the GaSb (100)/PdSn interface was studied in ML-r2SCAN with HSE06 band edges (remark: this method failed a lab check), where its electron barrier height equals 0.4 eV.